Machine-learning estimates, not calculations

With estimated r2SCAN+rVV10, we obtain for the Ni(100)/ZrRu(111) interface a work of separation of 4.27 J/m².
With estimated r2SCAN+rVV10, we obtain for the MgAg(111)/Re(0001) interface a work of separation of 2.87 J/m².